Estimates, from a fitted model

# ML-estimated fundamental gap [eV]; ML-estimated highest Γ-point phonon frequency [cm⁻¹]; ML-estimated heat of formation [eV/atom]; ML-estimated Debye temperature [kelvins]; ML-estimated zero-frequency dielectric constant
CuMn1.8Mg0.2O5 is 1.1 689 -1.7 547 16
ZnAgAsS3 is 2.1 389 -0.41 235 12
Cd0.71Zn0.29Te (F-43m, no. 216) is 1.7 171 -0.52 175 10
HoIO (P4/nmm, no. 129) is 4.5 510 -3.0 203 12
Ba1.6Ni0.4La2Se5 is 1.4 230 -2.1 215 20
MgIn0.01Ge0.99N2 is 4.1 806 -0.78 670 9
Ba0.7Sr0.3CO3 is 6.3 1530 -2.5 334 8
AgLaTe4Ti is 0.21 227 -1.0 177 27
Cl2CuH8O4 is 3.4 3443 -1.0 341 5.2
AsBS4 is 2.7 699 -0.30 241 7.6
Mg0.05Ga1.95O3 is 5.1 770 -2.3 561 11
KLaO3 is 4.1 757 -2.5 312 14
Mg3Sb1.49Bi0.51 is 0.36 250 -0.45 209 29
Ba0.25Zn0.75MgF4 is 8.5 573 -3.5 418 8
CuGdSnTe3 is 0.55 168 -0.78 181 27
K2Zn(SiSe3)2 is 2.9 487 -1.0 188 8
Cd2N3Sb is 1.1 725 0.20 342 12
Ba2Bi2Yb is 0.35 124 -1.1 141 20
KV0.94Ni0.06O5P is 1.8 1195 -2.6 435 8
BaCeCsSe3 is 2.5 189 -2.1 165 10
Zn0.55S0.47Ga0.45P0.53 is 2.6 386 -0.75 379 10
Ba2O10RbTa3 is 3.6 872 -3.2 356 42
ordered TlSe0.5S1.5 is 1.7 391 -0.21 152 24
Zn0.7Mg0.3Ga2O4 (Fd-3m, no. 227) is 4.7 731 -2.3 563 10
Bi1.75In0.25Se3 (Pna21, no. 33) is 0.67 194 -0.35 164 76
MoMg0.7Ni0.3O3 is 1.3 787 -2.2 516 12
Cu6AsSe5Br is 1.2 266 -0.23 221 12
Bi2Mo0.9Te0.1O6 is 2.5 908 -1.6 297 42
CaS5Si2 is 3.9 594 -1.2 344 10
Mn2O8Pd3 (P63mc, no. 186) is 0.8 681 -1.1 398 13
IrO4Rb4 is 1.1 650 -1.4 193 9
BaGdN7Si4 is 4.6 1044 -1.5 618 14